Task: estimate the ML-r²SCAN+rVV10 with HSE06 band edges result for cubic LaPd₃(111)/h-YInO₃(11-20) (remark: this method failed a lab check).
Answer: ΦBn 0.25 eV

Task: estimate the ML-r²SCAN+rVV10 with HSE06 band edges result for hexagonal Ti₂GaC(10-10)/monoclinic Lu₂SiO₅(20-1) (remark: this method failed a lab check).
Answer: ΦBn 1.87 eV

Task: estimate the ML-r²SCAN+rVV10 with HSE06 band edges result for P6/mmm BaAg5(11-21) on Pnma GeSe(100) (remark: this method failed a lab check).
Answer: ΦBn 0.47 eV

Q: What does ML-r²SCAN+rVV10 with HSE06 band edges give for cubic LaPb₃(100)/orthorhombic InGaN₂(100) [wurtzite (11-20)] (remark: this method failed a lab check)?
A: The ΦBn is 0.10 eV.

Task: estimate the ML-r²SCAN+rVV10 with HSE06 band edges result for hexagonal Cd(0001)/cubic AlAs(110) (remark: this method failed a lab check).
Answer: ΦBn 0.97 eV

Q: What does ML-r²SCAN+rVV10 with HSE06 band edges give for rhombohedral Pd₂₀Te₇(01-12)/t-ZrO₂(101) (remark: this method failed a lab check)?
A: The ΦBn is 2.15 eV.

Task: estimate the ML-r²SCAN+rVV10 with HSE06 band edges result for Cmcm ZrSi2(010) on Fm-3m CaF2(110) (remark: this method failed a lab check).
Answer: ΦBn 2.06 eV

Q: What does ML-r²SCAN+rVV10 with HSE06 band edges give for face-centered cubic Pd(111)/rhombohedral TlBiS₂(0001), lattice match 2 (remark: this method failed a lab check)?
A: The ΦBn is -0.05 eV.

Task: estimate the ML-r²SCAN+rVV10 with HSE06 band edges result for face-centered cubic Au(110)/hexagonal CrSi₂(10-10) (remark: this method failed a lab check).
Answer: ΦBn 1.15 eV

Task: estimate the ML-r²SCAN+rVV10 with HSE06 band edges result for hexagonal WC(10-10)/tetragonal AgLaOS(001) (remark: this method failed a lab check).
Answer: ΦBn 2.01 eV

Task: estimate the ML-r²SCAN+rVV10 with HSE06 band edges result for tetragonal TaMoN(001)/cubic NaF(100) (remark: this method failed a lab check).
Answer: ΦBn 1.50 eV

Q: What does ML-r²SCAN+rVV10 with HSE06 band edges give for P21/c MoO2(010) on Pnma Ca2GeO4(101) (remark: this method failed a lab check)?
A: The ΦBn is 3.23 eV.

Task: estimate the ML-r²SCAN+rVV10 with HSE06 band edges result for bct In(101)/cubic KMgF₃(100) (remark: this method failed a lab check).
Answer: ΦBn 3.98 eV

Task: estimate the ML-r²SCAN+rVV10 with HSE06 band edges result for hexagonal C(0001)/hexagonal MoS₂(0001) (remark: this method failed a lab check).
Answer: ΦBn 0.45 eV

Task: estimate the ML-r²SCAN+rVV10 with HSE06 band edges result for B32 LiGa(100)/cubic VFeSb(100) (remark: this method failed a lab check).
Answer: ΦBn 0.63 eV

Task: estimate the ML-r²SCAN+rVV10 with HSE06 band edges result for TiSi₂(111) [Fddd]/cubic Xe(100) (remark: this method failed a lab check).
Answer: ΦBn 3.51 eV

Q: What does ML-r²SCAN+rVV10 with HSE06 band edges give for hexagonal VB₂(10-12)/tetragonal BaSe₃(100) (remark: this method failed a lab check)?
A: The ΦBn is 0.97 eV.

Task: estimate the ML-r²SCAN+rVV10 with HSE06 band edges result for body-centered cubic Ta(100)/cubic GaSb(110) (remark: this method failed a lab check).
Answer: ΦBn 0.55 eV

Task: estimate the ML-r²SCAN+rVV10 with HSE06 band edges result for TiSi₂(001) [Cmcm]/SiZr₂N₄(100) [Pn-3m] (remark: this method failed a lab check).
Answer: ΦBn 0.13 eV

Q: What does ML-r²SCAN+rVV10 with HSE06 band edges give for pyrite-type PdSb₂(100)/cubic Cu₃NbS₄(100) (remark: this method failed a lab check)?
A: The ΦBn is 1.38 eV.

Q: What does ML-r²SCAN+rVV10 with HSE06 band edges give for Cmce Ga(001) on P-3m1 La2O3(01-11) (remark: this method failed a lab check)?
A: The ΦBn is 1.93 eV.

Q: What does ML-r²SCAN+rVV10 with HSE06 band edges give for cubic Nb₃Pt(100)/orthorhombic PdSe₂(001) (remark: this method failed a lab check)?
A: The ΦBn is 0.40 eV.

Q: What does ML-r²SCAN+rVV10 with HSE06 band edges give for Fm-3m ScAs(100) on P4/nmm LaCuOS(001) (remark: this method failed a lab check)?
A: The ΦBn is 2.09 eV.

Q: What does ML-r²SCAN+rVV10 with HSE06 band edges give for tetragonal TiAlN₂(110) [rock salt (100)]/cubic Bi₄Si₃O₁₂(110), lattice match 2 (remark: this method failed a lab check)?
A: The ΦBn is 1.71 eV.

Task: estimate the ML-r²SCAN+rVV10 with HSE06 band edges result for cubic Laves phase PrMg₂(100)/cubic CdS(100) (remark: this method failed a lab check; 4f levels left out).
Answer: ΦBn 0.08 eV

Task: estimate the ML-r²SCAN+rVV10 with HSE06 band edges result for B1 NdSb(100)/α-GaGeTe(0001) (remark: this method failed a lab check; 4f levels left out).
Answer: ΦBn 0.21 eV

Q: What does ML-r²SCAN+rVV10 with HSE06 band edges give for hexagonal Nb₃Te₄(11-20)/orthorhombic Al₂TiO₅(011) (remark: this method failed a lab check)?
A: The ΦBn is 0.80 eV.

Task: estimate the ML-r²SCAN+rVV10 with HSE06 band edges result for 3C-Ag(110)/cubic Mg₃P₂(110) (remark: this method failed a lab check).
Answer: ΦBn 0.64 eV

Task: estimate the ML-r²SCAN+rVV10 with HSE06 band edges result for tetragonal Ta₂B(101)/orthorhombic SrHfO₃(010) (remark: this method failed a lab check).
Answer: ΦBn 1.82 eV

Q: What does ML-r²SCAN+rVV10 with HSE06 band edges give for cubic Co₂MnGa(100)/hexagonal AlN(10-10) (remark: this method failed a lab check)?
A: The ΦBn is 2.97 eV.

Q: What does ML-r²SCAN+rVV10 with HSE06 band edges give for tetragonal Hf₃Ge(100)/skutterudite CoSb₃(110) (remark: this method failed a lab check)?
A: The ΦBn is 0.65 eV.

Q: What does ML-r²SCAN+rVV10 with HSE06 band edges give for hexagonal Pt₂B(0001)/orthorhombic AlInN₂(010) [wurtzite (10-10)] (remark: this method failed a lab check)?
A: The ΦBn is 0.91 eV.